# A fitted model's guesses for real and hypothetical materials (not simulated directly)

Within ML-r2SCAN+rVV10 with HSE06 band edges, a film of orthorhombic Sr₂Si(100) on cubic CdTe(100) is found to have a valence offset (film less substrate) of 0.85 eV.